Estimated by a model fitted to DFT

P3$_2$21 SiO$_2$ (10$\bar{1}$1) grown on I4/mmm Ca$_4$Sb$_2$O (001) by estimated r²SCAN+rVV10 -> work of separation 1.7 J/m²
P-3m1 CaMg2As2(10-11) on F-43m CdS(100) by estimated r²SCAN+rVV10 -> work of separation 0.9 J/m²
Fm-3m LuS(100) on P-3m1 AgScSe2(10-14) by estimated r²SCAN+rVV10 (remark: this method failed a lab check: work of separation) -> work of separation 1.4 J/m²
Pm-3m YbIn(110) on Fm-3m NaI(110) by estimated r²SCAN+rVV10 (remark: this method failed a lab check: work of separation) -> work of separation 0.6 J/m²